Compound, Symmetry, System, Theory, Remark, Result
RhSi(001) with a Rh(001) overlayer, -, -, ML-r2SCAN+rVV10, this method failed a lab check, work of separation 4.59 J/m²
O9V2Zn4, "P1, #1", -, ML-r2SCAN, -, shear modulus 35.1 GPa
SiC(110) [F-43m]/Sr2B2O5(001), -, -, ML-r2SCAN+rVV10, this method failed a lab check, work of separation 1.64 J/m²
Hf3GeS3, P63/m, -, ML-r2SCAN, -, formation energy -1.37 eV per atom
MnS3Se3Y2Zr, "C2/c, #15", -, ML-r2SCAN, -, bulk modulus 59 GPa
CdK2O4Si, "I-4, #82", Ru_O, ML-HSE06, further charges may be stable, transition level above valence band (0/-1) 3.50 eV
MgAl2TiO6, Pc, (100) surface, ML-r2SCAN, -, ionization potential 6.67 eV
As2Cd2Sr(0001) surface, "P-3m1, #164", -, ML-r2SCAN, -, ionization potential 4.35 eV
Ge4Na4Pd3, "P3m1, #156", -, ML-r2SCANh, -, predicted band gap 0.00 eV
Nd(0001)/PdSi(111), -, -, ML-r2SCAN+rVV10, this method failed a lab check, work of separation 3.29 J/m²
AlLa2O6Si, "Aea2, #41", -, "ML-r2SCAN, quasi-harmonic to first order", -, mean linear thermal expansion at 300 K by r2SCAN 7.1 10⁻⁶/K
CuGaGeP3(110) surface, "C2, #5", -, ML-r2SCAN+rVV10, -, surface energy 1.00 J/m²